Surrogate-model predictions

Within ML-estimated r2SCAN+rVV10, ZrPtGe(001) (Pnma) on HfRu(111) (Pm-3m) is found to have an interface separation energy of 4.2 J/m2.
Within ML-estimated r2SCAN+rVV10, Ti3AlC2(0001) (P6_3/mmc) on LaH2(111) (Fm-3m) is found to have an interface separation energy of 2.1 J/m2.
Fe2B(101) (I4/mcm) on BaO2H2(001) (P2_1/c) was studied in ML-estimated r2SCAN+rVV10 (remark: this method failed a lab check: work of separation), where its interface separation energy equals 0.9 J/m2.
Within ML-estimated r2SCAN+rVV10, P4/mmm FeNi(001) on P63/mmc Zr(10-10) is found to have an interface separation energy of 3.6 J/m2.
Mo2GaC(10-10) (P6_3/mmc) on AcH2(110) (Fm-3m) was studied in ML-estimated r2SCAN+rVV10, where its interface separation energy equals 1.5 J/m2.
Within ML-estimated r2SCAN+rVV10, RuB2(100) (Pmmn) on Ta4AlC3(0001) (P6_3/mmc) is found to have an interface separation energy of 4.9 J/m2.
Within ML-estimated r2SCAN+rVV10, GeO2(100) (P4_2/mnm) on Ba2PbO4(110) (I4/mmm) is found to have an interface separation energy of 1.2 J/m2.
Within ML-estimated r2SCAN+rVV10, PrB6(111) (Pm-3m) on BaCu2O2(100) (I4_1/amd) (remark: this method failed a lab check: work of separation) is found to have an interface separation energy of 1.2 J/m2.
YMg(110) (Pm-3m) on Ga(001) (Cmce) was studied in ML-estimated r2SCAN+rVV10, where its interface separation energy equals 2.3 J/m2.
Within ML-estimated r2SCAN+rVV10, Hf2Ge(101) (I4/mcm) on ZrSiO4(110) (I4_1/amd) (remark: this method failed a lab check: work of separation) is found to have an interface separation energy of 1.3 J/m2.
Within ML-estimated r2SCAN+rVV10, I-4 Cu2ZnSnS4(100) on Pca21 CoAsS(100) is found to have an interface separation energy of 0.9 J/m2.
I4/mcm TiSb2(101) on Pm-3m TbMg(100) was studied in ML-estimated r2SCAN+rVV10, where its interface separation energy equals 2.6 J/m2.